Estimates for ideal, clean interfaces

Q: What does ML-predicted r2SCAN+rVV10 give for tetragonal Pt2Si (101) grown on rhombohedral RbTmO2 (0001) (remark: this method failed a lab check: work of separation)?
A: The work of interfacial separation is 0.54 J m⁻².

Task: estimate the ML-predicted r2SCAN+rVV10 result for Nb2C (01−12) covered by Al3Sc (111) (remark: this method has passed no lab check, and failed one on pairs that react).
Answer: work of separation (WoS) 2.95 J m⁻²

Task: estimate the ML-predicted r2SCAN+rVV10 result for cubic La (111) grown on monoclinic ZrSe3 (001) (remark: this method failed a lab check: work of separation).
Answer: work of interfacial separation 2.1 J m⁻²

Q: What does ML-predicted r2SCAN+rVV10 give for Ni(111) on TiSi2(001) (C49 structure) (remark: this method has passed no lab check, and failed one on pairs that react)?
A: The work of separation (WoS) is 4.3 J m⁻².